Properties predicted by machine learning (not calculations).

Q: What does ML-r²SCAN give for Al<sub>3</sub>CrLa<sub>3</sub>C<sub>2</sub> (P-62m, hexagonal)?
A: The maximum spin moment within an atomic sphere is 2.92 μ_B.

Q: What does ML-r2SCAN with HSE06 band edges give for N on S's site in AgBiS2 (R-3m) (in the growth that favours it most) (remark: further charges may be stable)?
A: The defect formation energy ΔH<sub>D</sub>,q (q = -1, E<sub>F</sub> = E<sub>V</sub>) is 3.61 eV.

Q: What does ML-r²SCAN give for Sr2La3Mg4 (P-3m1)?
A: The imaginary part of the interband dielectric function at 1.25 eV is 25.6.

Task: estimate the ML-r2SCAN+U shifted to the HSE06 gap result for SrCdFeGaO5 (P212121).
Answer: V<sub>d</sub> 20.0

Task: estimate the ML-r2SCAN+U result for the neutral oxygen vacancy in GeTe<sub>2</sub>O<sub>5</sub> (Pbcn, orthorhombic) (O-rich).
Answer: ΔM<sub>net</sub> 0.00 μ_B

Task: estimate the ML-r²SCAN result for AuRuMnMo (Pmmm, orthorhombic).
Answer: atomization energy per atom 4.60 eV atom⁻¹

Task: estimate the ML-r²SCAN result for Au<sub>2</sub>Ag<sub>2</sub>Mg<sub>7</sub> (Imm2, orthorhombic).
Answer: reflectance at a wavelength of 550 nm 76.1 %

Q: What does ML-r2SCAN+SOC give for Lu8Ge3Se6O28 (C2)?
A: The conduction-band spin-splitting coefficient α is 0.0901 eV Å.

Task: estimate the ML-r²SCAN result for Sc<sub>3</sub>PtMg<sub>2</sub>Ge<sub>4</sub> (P-4m2, tetragonal).
Answer: solar absorptance at zero transmittance 46.8 %

Q: What does ML-r²SCAN give for Sn<sub>8</sub>Ni<sub>4</sub>La (I4/mmm, tetragonal)?
A: The T<sub>lum</sub> (film thickness 10 nm) is 19.7 %.

Q: What does ML-r2SCAN+rVV10 give for Na<sub>6</sub>SeI<sub>4</sub> (P4/mnc, tetragonal)?
A: The vibrational free energy at 298 K is -60 meV per atom.

Q: What does ML-r²SCAN give for AuMn<sub>4</sub>Sr (Cmmm, orthorhombic)?
A: The atomization energy per atom is 3.20 eV atom⁻¹.

Task: estimate the ML-r²SCAN result for LaPdAl3 (Pnma).
Answer: reflectance at a wavelength of 633 nm 54.7 %

Task: estimate the ML-r²SCAN result for Cu<sub>9</sub>GaLa<sub>3</sub> (Cm, monoclinic).
Answer: DOS(E<sub>F</sub>) 0.496 per eV per atom

Q: What does ML-r²SCAN give for TePd<sub>3</sub>SeS<sub>3</sub> (P4, tetragonal)?
A: The elastic anisotropy index Aᵁ is 1.90.

Task: estimate the ML-HSE06 result for Tl<sub>4</sub>RaSe<sub>7</sub> (C2/c, monoclinic).
Answer: predicted min. direct gap 1.16 eV